- rhombohedral In24Mo15TeO64 (R3m, No. 160): ML-DFT-HSE06 estimated bandgap energy 1.61 eV
- orthorhombic Mg2ZrO4 (magnesium zirconium oxide) (Pbam, No. 55), paired Mg-on-Zr and Zr-on-Mg antisites, charge: 0: ML-DFT-r2SCAN defect formation energy E_form of a closely spaced antisite pair 0.79 eV
- dolomite-type CaSn(BO3)2, V_Ca⁰ center, Ca-rich: ML-DFT-r2SCAN defect formation enthalpy ΔH_f 12.26 eV
- cubic Zn4Be3Si3O12S (P-43n, No. 218), at 300 K: ML-DFT-r2SCAN phonon thermal conductivity of the isotopically pure crystal 18.9 W/mK
- orthorhombic KRbTa2V4O16 (Pnma, No. 62): ML-DFT-HSE06 estimated bandgap energy 4.13 eV
- orthorhombic K2NaGa3H9 (potassium sodium gallium hydride) (Fdd2, No. 43), (110) surface plane, from the bulk band edges: ML-DFT-r2SCAN ionization potential 5.12 eV
- SrPr2Sc2O7 (P21): ML-DFT-r2SCAN static dielectric constant κ 24.1
- trigonal La3BaS2 (lanthanum barium sulfide) (P-3m1, No. 164): ML-DFT-r2SCAN Drude plasma frequency 2.21 eV
- trigonal Ni2IrSb6 (nickel iridium antimonide) (P-31m, No. 162): ML-DFT-HSE06 estimated bandgap energy 0.00 eV
- tetragonal calcium thorium phosphate (I-4m2, No. 119), Cl_O center: ML-DD-RSH-CAM (remark: further charges may be stable) E(0/+) - E_VBM 6.21 eV
- hexagonal Sc7Au3 intermetallic (P63mc, No. 186): ML-DFT-r2SCAN modulus of elasticity in shear 25.7 GPa
- AlGaAs (Al fraction 0.5)/InGaP (In fraction 0.4375) (substrate: GaAs(001)): ML-HSE06 + spin-orbit coupling (remark: this method failed a lab check) barrier height for electrons going from Al0.5Ga0.5As to In0.4375Ga0.5625P -0.18 eV